Approximate values: calculated results with some random noise added.

Estimated binding energy (positive if they attract) (Al_Zn(+1) + H_i(+1) → Al_Zn–H_i(+2)) for the Al_Zn-Hᵢ complex in wurtzite zinc(II) oxide (No. 186) (approximate HSE06): about -0.6 eV.
For substitutional Mg on Ge or Si sites at the Si/Si₀.₇₅Ge₀.₂₅(001) heterointerface (sheet concentration of 1.66×10¹⁴ atoms/cm²) (remark: the alloy is an ordered stand-in), the segregation energy (from the interior of Si) expected from approximate r²SCAN is about -0.29 eV.
For the Cu_Ga-S_As complex in zinc-blende gallium(III) arsenide (No. 216), approximate r²SCAN gives the transition level above valence band (0/-1) as -0.29 eV.
Modelling the C_O-Zn_Al complex in sapphire (aluminium oxide) (remark: C_O–Zn_Al(+5) may not be converged; C_O–Zn_Al(+3) has rearranged away from the named sites; the host may rearrange around C_O–Zn_Al(+5)) with approximate r²SCAN, one finds that the transition level above valence band (+5/+3) is 0.18 eV.
For the segregation energy (from the interior of Si0.25Ge0.75) for Li_i at the Ge/Si₀.₂₅Ge₀.₇₅(001) heterointerface (sheet concentration of 1.59×10¹⁴ atoms/cm²) (remark: the alloy is an ordered stand-in), the approximate HSE06 value is -0.04 eV.
The table lists the approximate r2SCAN+rVV10 unrelaxed work of separation for Y(0001)/1L MoTe₂ as 1.2 J/m².
Here the upper bound on the migration barrier (in all three dimensions) for Hf migration by the interstitial mechanism in YOF (R-3m, rhombohedral, charge +2, unpaired electrons: 2) (remark: If the spin changes on the way, to 0 unpaired electrons, the barrier in r2SCAN could be as low as 3.91 eV) is given by approximate r²SCAN as 4.94 eV.
The unrelaxed work of separation that approximate r²SCAN assigns to Os₃Ir on amorphous SiO₂ (remark: a learned potential made the glass) is about 1.55 J/m².
The table lists the approximate HSE06 segregation energy (from the interior of In0.5Al0.5P) for bismuth occupying the phosphorus site at the boundary between the In₀.₅Al₀.₅P layer and the underlying In₀.₅Ga₀.₅P(001) (sheet concentration of 1.55×10¹⁴ atoms/cm²) as -0.14 eV.
Within approximate HSE06, the shift of the band offsets (Ge less Si) for the Ge/Si(110) heterojunction with Pb on an interfacial Ge or Si site (sheet concentration of 1.59×10¹⁴ atoms/cm²) comes to about -0.03 eV.
For the binding energy (positive if they attract) (C_O(-2) + Li_i(+1) → C_O–Li_i(-1)) of the C_O-Liᵢ complex in beta-gallia (No. 12), approximate HSE06 yields about 1.2 eV.
Estimated segregation energy from the bulk for In_Si at the a-Ti₀.₅₀Si₀.₅₀/Si contact (sample 23, plane 2, site 2, neighbours: 1 Ti, 4 Si) (approximate r2SCAN (VASP, relaxed, spin orbit: False)): about -1.0 eV.
